Estimates, from a fitted model

ML-estimated Debye temperature [kelvins]
Ba2Cu2Ni(WO)2: 230
Bi3Pd: 130
V0.35Ta0.65: 260
HgTl2: 76
Pt8Co5: 310
Ba0.42Ni4Sb8.44Sn3.56 (Im-3): 260
Sc5N0.9C0.1Cl8: 300
CaCoAu: 230
Ag2Ga7Y3: 320
In4Ga19.92S1.08: 210
PHgZr: 250
Ca2O (Pn-3m, No. 224): 340
As2MgZn2: 300
F11Pt8Sn14: 210
Ti3NiTe2: 280
ZrMn0.3V1.7: 290
CrInSe3: 210
N2SiV5: 630
Cr8Ga41: 290
LaSiP3: 350
As2KO7V: 360
INb: 160
IrPd2Zr: 340
Sn0.4In0.6Te: 170